{"formula": "GaPt3O6", "sg": "Cmmm", "xc": "ML-r2SCAN", "bare plasma frequency ω_pl [eV]": 2.39}
{"formula": "film of cubic K2SnCl6 (100) on cubic ZnS (100), coincidence cell 2", "xc": "ML-r²SCAN+rVV10", "remark": "this method failed a lab check", "work of separation [J m-2]": 0.31}
{"formula": "Sr3LaCu12", "sg": "Cmce", "xc": "ML-r2SCAN", "enthalpy of formation [eV per atom]": -0.05}
{"formula": "Pt2MgSC", "sg": "No. 216", "xc": "ML-r2SCAN", "bare plasma frequency ω_pl [eV]": 4.12}
{"formula": "SrP2F12", "sg": "No. 2", "case": "neutral missing strontium atom, strontium-rich environment", "xc": "ML-r²SCAN+rVV10", "formation energy [eV]": 15.69}
{"formula": "LiMg2Ge", "sg": "Fm-3m", "xc": "ML-r2SCAN", "electrical resistivity at 300 K [μΩ-cm]": 19.1}
{"formula": "NbLaBa2O6", "sg": "No. 146", "case": "lanthanum-on-barium antisite defect, under the most favorable growth conditions for the defect", "xc": "ML-r²SCAN with HSE06 band edges", "remark": "further charges may be stable", "defect formation energy at mid-gap [eV]": -1.08}
{"formula": "Nb2TiScB8", "sg": "No. 47", "xc": "ML-r2SCAN", "shear modulus [GPa]": 237}